Predictions of a model fitted to DFT for materials that may not exist (not simulated directly):

body-centered tetragonal indium metal, Y at infinite dilution / ML-r2SCAN meta-GGA / heat of solution from its element -1.50 eV